Properties predicted by machine learning for known or invented materials (not first-principles results):

glassy SnInTaOx (Sn:In:Ta = 67:22:11) by ML-DFT-r2SCAN (remark: a learned potential made the glass) => zero-frequency dielectric constant 15.5
glassy HfNbScZrOx (Hf:Nb:Sc:Zr = 50:34:8:8) by ML-DFT-r2SCAN (remark: a learned potential made the glass) => zero-frequency dielectric constant 20.7
glassy Ge–Sb–S (3 at.% Ge, 54 at.% Sb and 43 at.% S) by ML-DFT-r2SCAN (remark: a learned potential made the glass) => zero-frequency dielectric constant 26.4
glassy HfAlSiOx (Hf:Al:Si = 58:21:21) by ML-DFT-r2SCAN (remark: a learned potential made the glass) => zero-frequency dielectric constant 12.8